Output of a DFT surrogate for known or invented materials (not simulated directly).

## a-Al₂O₃ with a RhRu metal gate
ML-DFT-r2SCAN results
remark: a learned potential made the glass
unrelaxed W_ad: 1.5 J/m2

## amorphous HfO₂-SiO₂-Ta₂O₅ (42.9 mol% SiO₂ and 9.9 mol% Ta₂O₅, balance HfO₂)
ML-r2SCAN+rVV10 results
remark: a learned potential made the glass
Young modulus: 91 GPa

## Cu₂CdSiTe₄(001) grown on AlGaAs₂(112) [zincblende (110)]
ML-r2SCAN+rVV10 with HSE06 band edges results
VBO (film relative to the substrate): 0.7 eV

## Tl₂CaO₄(210) [P4₁22], from the bulk band edges
ML-DFT-HSE06 results
valence band maximum below the vacuum level: 6.5 eV